Estimated by a model fitted to DFT

Q: What does ML-predicted r²SCAN+rVV10 give for a Zn2PN3(100) [Cmc21]/PbBr2(001) [Pnma] junction?
A: The work of separation per unit area is 0.46 J/m^2.

Task: estimate the ML-predicted r²SCAN+rVV10 result for a CdF2(111) [Fm-3m]/GeSb2Te4(0001) [R-3m] junction.
Answer: work of separation per unit area 0.3 J/m^2